Estimates, from a fitted model

# ML-estimated fundamental gap [electron-volts]; ML-estimated volume per atom [Å³ per atom]
Na2YMn2Ga3Te9 is 1.2 30.3
TlYSe2 is 1.5 28.5
BiGaO9W2 (Pnma) is 3.2 13.20
Ca0.94Mn0.06Cl2 is 6.3 27.2
Eu0.85Pb0.15Gd2S4 is 1.7 23.5
Cu0.881La0.4Ga5.144S7.575 is 2.5 21.2
CsTi0.23W1.77O6 is 3.3 15.62
Na5.7Cs0.3CdCl8 (Fm-3m) is 5.8 24.4
Ag2ZnCr0.71Ge0.29S4 is 1.7 20.4
SrGeN2 is 3.4 14.65
K2GeCl2Br4 is 2.7 30.0
Ce0.7Pr0.3OSbS2 is 1.1 21.6
Cs2RbAgF6 is 2.0 20.3
Cu2Hg0.7Sn1.3O1.68Se2.32 is 0.8 18.93
GdP2BiO8 is 5.1 12.89
Rb3Ta2AsSe11 (Cc) is 1.5 29.1
Na4LuSb3Se8 is 1.3 26.1
Cd12Ge17(Ga4O29)2 (P-4) is 4.0 11.98
Na3FeH7PbCl2O2 is 2.8 13.94
Zn0.43Cd2.57P2 is 0.79 22.1
K2CoS2 is 2.2 25.9
Cs2AgSb0.87Bi0.13Br6 is 2.1 35.8
Ga0.14In0.86P is 1.5 24.6
In4SnO7 is 2.9 13.56
LiTmGe0.85Pb0.15O4 is 4.4 11.98
ScAg0.3Cu0.7P2Se6 (P-31c) is 1.5 23.8
NaCeO3 is 3.2 14.13
Eu0.5Ba0.5H2 is 1.9 16.23
Zn3Ge(BiSe4)2 is 1.3 25.7
Na2Sn2Cd3S8 is 2.5 25.2
SnTeS is 0.9 28.0
Ba3CaRuO6 is 1.0 15.97